Machine-learning estimates, not calculations

Fm-3m KF(100) on a P4₂/nmc ZrO₂(001) substrate / ML-estimated r²SCAN+rVV10 / W_sep: 0.4 J/m²
Pa-3 PdAs₂(100) on a P4/nmm TmOI(001) substrate / ML-estimated r²SCAN+rVV10 (remark: this method failed a lab check: work of separation) / W_sep: 0.3 J/m²
Pm-3m MgAu(110) on I-42d CuBSe2(101) / ML-estimated r²SCAN+rVV10 (remark: this method failed a lab check: work of separation) / W_sep: 1.1 J/m²
C2/m TaSb₂(001) on a P6₃/mmc Cd(0001) substrate / ML-estimated r²SCAN+rVV10 / W_sep: 1.7 J/m²
R-3m Ba₃As₂O₈(01-12) on a Fd-3m MgAl₂O₄(100) substrate / ML-estimated r²SCAN+rVV10 / W_sep: 1.2 J/m²
Pm-3m TbZn(100) on an I4/mcm Nb₅Ge₃(211) substrate / ML-estimated r²SCAN+rVV10 / W_sep: 3.2 J/m²
P63/mmc Ta3AlC2(0001) on F-43m InSb(111)A / ML-estimated r²SCAN+rVV10 (remark: this method failed a lab check: work of separation) / W_sep: 2.9 J/m²
Fd-3m YPt₂(110) on a F-43m AlP(110) substrate / ML-estimated r²SCAN+rVV10 (remark: this method failed a lab check: work of separation) / W_sep: 2.3 J/m²
P4/mbm YB4(110) on Pnma LaAsTe(100) / ML-estimated r²SCAN+rVV10 (remark: this method failed a lab check: work of separation) / W_sep: 2.3 J/m²
Fm-3m YP(100) on Fd-3m LaPt2(110) / ML-estimated r²SCAN+rVV10 / W_sep: 2.1 J/m²
Pm-3m HoMg(110) on a P-3m1 Sc₂C(01-11) substrate / ML-estimated r²SCAN+rVV10 / W_sep: 2 J/m²
Pmmn Cu₃Al(100) on a R-3m RbSmSe₂(10-14) substrate / ML-estimated r²SCAN+rVV10 (remark: this method failed a lab check: work of separation) / W_sep: 0.8 J/m²